Surrogate-model predictions

baddeleyite-type HfO2, Ag on the Hf sublattice directly beside interstitial Li; ML-HSE06 (remark: shallow levels aren't counted); transition level above valence band (+2/+1): 0.16 eV